Estimated by a model fitted to DFT

Task: estimate the ML-HSE result for Li on C's site next to interstitial Li in 4H-SiC in P63mc.
Answer: Eb (neutral defects, > 0 is attractive) 3.5 eV

Q: What does ML-HSE give for the V_{O}–I_{O} center in baddeleyite-type hafnia?
A: The Eb (I_{O}[−] + V_{O}[−] ⇌ (I_{O}–V_{O})[2−], > 0 is attractive) is 1.3 eV.

Task: estimate the surrogate HSE result for the P_{Al}–Ga_{Al} center in α-aluminum oxide (remark: shallow levels aren't counted).
Answer: ε(2−/4−) − Ev 7.36 eV

Task: estimate the ML-predicted HSE result for a pair made of a vanadium interstitial defect and a Cr interstitial defect in diamond cubic silicon in Fd-3m, no. 227.
Answer: Eb (neutral defects, > 0 is attractive) 1.11 eV

Q: What does surrogate HSE give for the Si_{O}–As_{O} center in beta-gallium(III) oxide in C2/m, no. 12?
A: The Eb (neutral defects, > 0 is attractive) is 1.68 eV.